1. BiRhO3 (R3c), interstitial O: ML-r2SCAN, against HSE06's band edges defect's deepest level, from the nearer band edge 0.7 eV
2. trigonal ordered ZnTe0.5S0.5 (P3), Cu(Zn): ML-r2SCAN, against HSE06's band edges defect's deepest level, from the nearer band edge 0.7 eV